Approximate values: calculated results with some random noise added.

Note on Te_As or Te_P at the In0.5Al0.5As/InP(001) interface (1.43 x 10^14 cm^-2): energy for P-site substitution in the second InP atomic layer with respect to the main interfacial site with approximate hybrid DFT (HSE06) is 0.0 eV.
Next is the vacancy-sulfur pair (V(Si)–S(C)) in 4H-SiC (P6_3mc) (remark: S_C–v_Si can rearrange into a lower defect; v_Si can rearrange into a lower defect), where approximate hybrid DFT (HSE06) puts the binding energy for EF at midgap (positive = bound) at 3.73 eV.
Approximate hybrid DFT (HSE06) | interstitial lithium (Li(i)) diffusion in monoclinic ZrO2 (P2_1/c, charge state +1) | 2D migration barrier in the (1 0 0) plane | 1.2 eV
We consider β-Ga2O3/β-Al1.5In0.5O3 on β-Ga2O3(−201), for which the approximate dielectric-dependent hybrid with spin–orbit coupling conduction band step from the first layer to the second layer is 1.19 eV.
The approximate DFT (r2SCAN) number for the (2-/0) transition level above the valence band of the hydrogen-yttrium pair (H(i)–Y(Zr)) in HfZrO4 (Pc, ordered alloy) is about 3.59 eV.
If approximate r2SCAN+rVV10 with HSE06 band edges is used for beryllium oxide (11-20) on a ruthenium monosilicide (110) substrate, the resulting valence band step from the substrate to the film is about -5.45 eV.
With approximate DFT (r2SCAN), the (-/0) acceptor level above the valence band for the hafnium-carbon pair (Hf(Si)–C(Si)) in beta-Si3N4 (P6_3/m) is about 2.51 eV.
We consider the ruthenium–vacancy pair moving on the gold sublattice in fcc Au (Fm-3m), for which the approximate DFT (r2SCAN) monovacancy formation energy is about 0.99 eV.
Applied to Fe-doped Pt at 650 K, approximate DFT (r2SCAN) gives the grain boundary segregation free energy as 0.0 eV.
The interface separation energy obtained with approximate r2SCAN+rVV10 for the TmAu(100)/zinc germanium phosphide (100) interface (remark: this method failed a lab check: work of separation) is about 2.89 J m⁻².
As for a-Ni0.50Si0.50/Si (contact sample 4, dopant: Ga_Si, plane 3, site 3, NN: 4 Si), the bulk-to-site segregation energy with approximate r2SCAN (Ansatz, unrelaxed) comes out at about -0.1 eV.
The approximate r2SCAN+rVV10 with HSE06 band edges conduction band step from the bottom layer to the top layer for PbBi2Te4 on ZrSeS is 0.38 eV.
The entry for zinc gallate (100) on a potassium hydride (100) substrate records the approximate r2SCAN+rVV10 with HSE06 band edges conduction band step from the substrate to the film as -2.25 eV.
Note on Sb_As or Sb_P at the In0.5Al0.5As/InP(001) interface (1.43 x 10^14 cm^-2): energy with respect to the main interfacial site when substituting for phosphorus in the fourth atomic layer of InP with approximate hybrid DFT (HSE06) is about 0.01 eV.
Method: approximate r2SCAN+rVV10 with HSE06 band edges; property: valence band step from the substrate to the film; structure: tungsten trioxide (001) on a hafnium trisulfide (001) substrate; value: -1.7 eV.
Result for Ca migration by the interstitial mechanism in YF3 (Pnma, orthorhombic, charge +2), approximate DFT (r2SCAN) level, migration energy barrier along the [0 1 0] direction: about 0.93 eV.
